* SrInAlAs2 [P63mc]: ML-r2SCAN density 4.69 g/cm³